Predictions of a model fitted to DFT for possibly hypothetical materials (not first-principles results).

- Ba3AsP2 (space group P-62m): ML-r2SCAN+rVV10 hole effective mass 0.93 m_e